Values estimated by a neural network for possibly hypothetical materials.

With ML-r2SCAN+rVV10, we obtain for Sn₂Ge₃PbI₃Br₉ [P3̄m1] a mean electron effective mass of 0.4 electron masses.

Calculations on Cu alloyed with N (T = 500 K) with ML-r2SCAN yield a free energy of segregation to grain boundaries of -0.6 eV.

Calculations on Ir₂PdAl₈ [Immm] with ML-r2SCAN yield a bulk modulus of 148 GPa.

With ML-r2SCAN, we obtain for V2PbB [R-3m] a formation energy of -0.2 eV per atom.

Calculations on Sc₄ZnCdO₈ [F4̄3m] with ML-r2SCAN yield a static dielectric constant of 15.

Calculations on crystalline TaTiN₂ deposited on a-SiO₂ with ML-r2SCAN (remark: a learned potential made the glass; this method failed a lab check) yield an effective work function of 4.8 eV.

With ML-r2SCAN, we obtain for paired La-on-Pt and Pt-on-La antisites in La₂PdPt [Amm2] (charge: 0) an energy to exchange two nearby atoms of 3.3 eV.

Calculations on Fe₄H₁₈C₆Se₃O₆ [P4mm] with ML-r2SCAN+rVV10 yield a mean electron effective mass of 18 electron masses.

Calculations on SrPd₂InSn [P4/nmm] with ML-r2SCAN yield a shear modulus of 18 GPa.

Calculations on the (11-20) surface of Au2BiSb [R-3m] with ML-r2SCAN+rVV10 yield a work function of 4.5 eV.

Calculations on amorphous Ta48Hf38Ti14 oxide with ML-r2SCAN+rVV10 (remark: a learned potential made the glass) yield a density of 7.9 g/cm³.

With ML-r2SCAN, we obtain for ZrZn₂FeCo₄Ni₉ [I4/m] a predicted band gap of 0.0 eV.

With ML-r2SCAN, we obtain for SrTi deposited on a-Al₂O₃ (remark: a learned potential made the glass) a unrelaxed work of separation of 2.7 J/m².

Calculations on Ti₆Al₄Ga₆CoNi [P6̄2m] with ML-r2SCAN yield a formation energy of -0.5 eV per atom.

Calculations on IrSc on amorphous HfSiO4 with 4.5 O/nm² between them with ML-r2SCAN (remark: a learned potential made the glass) yield a unrelaxed work of separation of 2.8 J/m².

Calculations on a Hf₅Si₃ contact on diamond (110) with ML-r2SCAN yield an interface energy of 3.6 J/m².